Surrogate-model predictions

With ML-estimated HSE06, we obtain for a nearest-neighbor pair of a Zr vacancy and Sc on the Hf site in Hf0.5Zr0.5O2 in hafnia's polar orthorhombic form, with Hf and Zr in alternate (001) planes (remark: shallow levels aren't counted) a E(-2/-3) − E_VBM of 1.92 eV. With ML-estimated HSE06, we obtain for a N atom occupying an O site next to a Ni interstitial in polar orthorhombic HfO2 a binding energy (positive if they attract) (N_O(-1) + Ni_i(+2) → N_O–Ni_i(+1)) of 1.23 eV. With surrogate HSE06, we obtain for a single P atom replacing O as a nearest neighbour of substitutional C on the O site in A-type La2O3 (remark: shallow levels aren't counted) a transition level above valence band (+1/-1) of 3.4 eV. With surrogate HSE06, we obtain for the complex formed by vanadium substituting for silicon and zinc substituting for silicon in 4H-silicon carbide (P6_3mc) (remark: shallow levels aren't counted) a (2−/3−) thermodynamic transition level below the conduction band edge of 0 eV. Calculations on substitutional B on the N sublattice diffusing with a N vacancy in ZrN (Fm-3m) (rock-salt) with estimated r2SCAN yield a long-range migration barrier of 4.01 eV. With ML-estimated HSE06, we obtain for Al on Ga's site next to interstitial Cr in wurtzite GaN a charge-neutral pair binding energy of 0.07 eV. Calculations on yttrium at a boron site next to an extra, interstitial beryllium atom in bulk hexagonal BN with surrogate HSE06 yield a charge-conserving binding energy for Y_B(-1) + Be_i(0) → Y_B–Be_i(-1) of 1.46 eV. With surrogate HSE06, we obtain for the nearest-neighbour pair of the Mn interstitial and W at a site normally held by Y in bixbyite Y2O3 a binding energy (positive if they attract) (Fermi level at the conduction band's bottom) of 1.14 eV.